Predictions of a model fitted to DFT for materials that may not exist (not simulated directly)

ML-r²SCAN+rVV10 run on Ca2N/monolayer InSe finished: unrelaxed work of separation = 2.38 J/m²
ML-r²SCAN+rVV10 run on monolayer Bi2Se3 on NbC(100) finished: unrelaxed work of separation = 0.66 J/m²
ML-r²SCAN+rVV10 run on monolayer SnSe2 on PtTe finished: unrelaxed work of separation = 0.31 J/m²
ML-r²SCAN+rVV10 run on Ru(11-20)/monolayer MoSSe (S side down) finished: unrelaxed work of separation = 2.34 J/m²
ML-r²SCAN+rVV10 run on TiS2/monolayer TiS3 finished: unrelaxed work of separation = 0.28 J/m²
ML-r²SCAN+rVV10 run on monolayer GeSe on graphite finished: unrelaxed work of separation = 0.37 J/m²
ML-r²SCAN+rVV10 run on Mo(100)/monolayer PtTe2 finished: unrelaxed work of separation = 2.93 J/m²
ML-r²SCAN+rVV10 run on Tl(10-10)/monolayer antimonene finished: unrelaxed work of separation = 0.44 J/m²
ML-r²SCAN+rVV10 run on Rh(100)/monolayer WSSe (S side down) finished: unrelaxed work of separation = 1.63 J/m²
ML-r²SCAN+rVV10 run on CoSi2(111)/monolayer GaSe finished: unrelaxed work of separation = 0.32 J/m²
ML-r²SCAN+rVV10 run on PdTe2/monolayer PdS2 finished: unrelaxed work of separation = 0.30 J/m²
ML-r²SCAN+rVV10 run on NiAl(110)/monolayer SnO finished: unrelaxed work of separation = 1.15 J/m²
ML-r²SCAN+rVV10 run on Pd(110)/monolayer InSe finished: unrelaxed work of separation = 1.36 J/m²
ML-r²SCAN+rVV10 run on Cu(100)/monolayer InSe finished: unrelaxed work of separation = 0.85 J/m²
ML-r²SCAN+rVV10 run on In(001)/monolayer MoSSe (Se side down) finished: unrelaxed work of separation = 0.41 J/m²
ML-r²SCAN+rVV10 run on CoSi2(110)/monolayer PdSe2 finished: unrelaxed work of separation = 2.53 J/m²